ML estimates for known or invented materials (not first-principles results):

Within ML-HSE06 + spin-orbit coupling, Zn0.4375Cd0.5625S0.25Te0.75/In0.3125Al0.6875As on Hg0.4375Cd0.5625Te(001) (remark: this method failed a lab check) is found to have a CBM of the second layer relative to the first layer of -0.1 eV.